Surrogate-model predictions (not first-principles results)

| compound | symmetry | system | method | migration barrier [eV] |
|---|---|---|---|---|
| Sr3Y(CN2)2F5 | Cm | Sr migration by the vacancy mechanism, charge: 2, path: the easiest | ML-HSE06 on a learned potential's paths | 0.9 |
| CaNiO6W | P2/c | migration of the O vacancy, ion charge: -2, path: the easiest | ML-r2SCAN on a learned potential's paths | 1.0 |
| Ba2NiO3 | C2/c | O migration by the vacancy mechanism, charge: -2, path: the easiest | ML-HSE06 on a learned potential's paths | 0.7 |
| ordered Hg0.25Cd0.75Te | P-43m | Cd diffusing interstitially, ion charge: 2, path: the easiest | ML-HSE06 on a learned potential's paths | 0.6 |
| BaLa2Se4 | R-3 | migration of the La vacancy, ion charge: 2, path: the easiest | ML-r2SCAN+rVV10 on a learned potential's paths | 1.4 |
| Ba2H6ORuSr | P4/mbm | migration of the H vacancy, ion charge: 2, path: the easiest | ML-r2SCAN on a learned potential's paths | 0.7 |
| Ca5N7Ta3 | P-3m1 | Ca diffusing interstitially, path: the easiest | ML-r2SCAN+rVV10 on a learned potential's paths | 0.9 |
| OsRuW | Cmcm | migration of the W vacancy, path: the easiest | ML-r2SCAN on a learned potential's paths | 2.4 |
| CdCu4O5 | R3m | migration of the Cu vacancy, ion charge: 2, path: the easiest | ML-r2SCAN on a learned potential's paths | 0.9 |
| beta-zirconium nitride bromide | - | N diffusing interstitially, path: the easiest | ML-HSE06 on a learned potential's paths | 1.1 |
| BaGa4O7 | C2/c | migration of the Ba vacancy, ion charge: 2, path: the easiest | ML-r2SCAN on a learned potential's paths | 3.0 |
| AlCa2NbO6 | Fm-3m | Ca diffusing interstitially, ion charge: 2, path: the easiest | ML-HSE06 on a learned potential's paths | 0.8 |
| ZrTi11Sb8N2 | Pmmm | Sb migration by the vacancy mechanism, path: the easiest | ML-r2SCAN on a learned potential's paths | 1.1 |
| ZrTaN3 | Ibca | Ta migration by the vacancy mechanism, charge: 2, path: the easiest | ML-r2SCAN on a learned potential's paths | 2.8 |
| ordered Ga0.2Al0.8N | P2_1 | migration of the N vacancy, ion charge: -3, path: the easiest | ML-r2SCAN on a learned potential's paths | 3.0 |
| Pt2SiY | P6_222 | migration of the Pt vacancy, path: the easiest | ML-r2SCAN on a learned potential's paths | 1.7 |
| MgO11Ta4 | P6_322 | Mg diffusing interstitially, ion charge: 2, path: the easiest | ML-r2SCAN on a learned potential's paths | 1.5 |
| BSi2Y2 | Immm | Si diffusing interstitially, path: the easiest | ML-r2SCAN on a learned potential's paths | 0.7 |
| CaHg2O4 | Pmn21 | Ca migration by the vacancy mechanism, charge: 2, path: the easiest | ML-r2SCAN on a learned potential's paths | 1.3 |
| ordered FeTe0.5Se0.5 | Pa-3 | migration of the Fe vacancy, ion charge: 2, path: the easiest | ML-HSE06 on a learned potential's paths | 0.9 |
| Sr3Bi2Sb4Au6 | P63/mmc | Au migration by the interstitial mechanism, path: the easiest | ML-r2SCAN on a learned potential's paths | 0.4 |
| magnesium oxide | P6_3mc | migration of the Mg vacancy, ion charge: 2, path: the easiest | ML-r2SCAN+rVV10 on a learned potential's paths | 1.2 |
| KCa2Al6SbO14 | Pna21 | O migration by the vacancy mechanism, charge: -2, path: the easiest | ML-r2SCAN on a learned potential's paths | 0.8 |
| Ba2O6PdZr | P2_1/c | migration of the Ba vacancy, ion charge: 2, path: the easiest | ML-r2SCAN on a learned potential's paths | 3.6 |